According to ML-r2SCAN with HSE06's shift, melt-quenched amorphous 38.9La₂O₃-25SiO₂-20.8TiO₂-15.3HfO₂ (mol%) (remark: a learned potential made the glass; this method failed a lab check) has a predicted Eg (Tauc) of 4.8 eV. According to ML-r2SCAN+U+rVV10, Eu₂CoCu₂Br₁₀ in #42 has a predicted E_gap of 0.0 eV.